Estimates, from a fitted model

# ML-estimated highest phonon frequency [cm-1]; ML-estimated linear thermal expansion coefficient [ppm/K]
Li2O10Ru3Sm2 is 710 10.6
CaRu0.51Pt0.49S3 is 390 12.5
BaIr0.32Pt0.68O3 is 670 12.3
P2Se is 510 17.1
CuFeHoO5Sr is 660 12.6
La2PdC2 is 970 10.4
Al2F9Rb3 is 630 26.1
Cr0.01Sb0.99TlTe2 is 120 20.2
AgI0.6F0.4 (Fm-3m) is 230 26.1
LuSbO4 is 780 7.1
Si0.94Al0.06O1.984H0.019 (P42/mnm) is 1000 4.9
MgSi2 (R-3m) is 410 10.2
BrLi4NO4 is 1400 33.5
Ge3O4 is 780 12.5
Ge2MnRb2S6 (P21/c) is 450 18.4
F7PbY is 580 16.3